Estimated by a model fitted to DFT

compound; theory; remark; ideal work of separation [J m-2]
P6/mmm FeSn(0001) on I4/mmm MoSi2(110); ML-estimated r²SCAN+rVV10; -; 3.78
SrPd2 (111) [Fd-3m] on a WC (10-10) [P-6m2] substrate; ML-estimated r²SCAN+rVV10; -; 2.69
CoSb3 (110) [Im-3] on an YNiBi (110) [F-43m] substrate; ML-estimated r²SCAN+rVV10; -; 1.92
B13C2 (01-15) [R-3m] on a WC (10-11) [P-6m2] substrate; ML-estimated r²SCAN+rVV10; -; 3.85
Hf5Ge3 (10-10) [P6_3/mcm] on a ScSe (100) [Fm-3m] substrate; ML-estimated r²SCAN+rVV10; -; 1.89
W (110) [Im-3m] on a CrO2 (100) [P4_2/mnm] substrate; ML-estimated r²SCAN+rVV10; -; 2.84
PtS2 (0001) [P-3m1] on a MgCl2 (0001) [P-3m1] substrate; ML-estimated r²SCAN+rVV10; -; 0.25
Cu (100) [Fm-3m] on an AlGaN2 (110) [Pmc2_1] [wurtzite (10-10)] substrate; ML-estimated r²SCAN+rVV10; this method failed a lab check: work of separation; 2.09
HfO2 (110) [Fm-3m] on a ZrO2 (100) [P4_2/nmc] substrate; ML-estimated r²SCAN+rVV10; -; 3.53
AlF3 (11-20) [R-3c] on a HfO2 (10-1) [P2_1/c] substrate; ML-estimated r²SCAN+rVV10; -; 1.78
Cu2HgSiTe4 (001) [I-42m] on a RbO (001) [Immm] substrate; ML-estimated r²SCAN+rVV10; -; 0.29
rock salt-structured ZrN (110) with a Cu (001) overlayer; ML-estimated r²SCAN+rVV10; this method has passed no lab check, and failed one on pairs that react; 2.8
ThCl4 (101) [I4_1/amd] on a DyCl3 (010) [Cmcm] substrate; ML-estimated r²SCAN+rVV10; -; 0.18
Pd2Ge (11-21) [P-62m] on a GaSb (110) [F-43m] substrate; ML-estimated r²SCAN+rVV10; this method failed a lab check: work of separation; 1.3
TbAs (100) [Fm-3m] on a GdInO3 (10-10) [P6_3cm] substrate; ML-estimated r²SCAN+rVV10; this method failed a lab check: work of separation; 1.05
MnSb (10-10) [P6_3/mmc] on a Co2FeAl (110) [Fm-3m] substrate; ML-estimated r²SCAN+rVV10; -; 2.86